Crystal & Symmetry & System & Theory & Diffusion barrier [eV] \\
\hline
GdSiO3 & P21/c & O migration by the vacancy mechanism, charge: -2, path: the easiest & ML-HSE06 on a learned potential's paths & 0.83 \\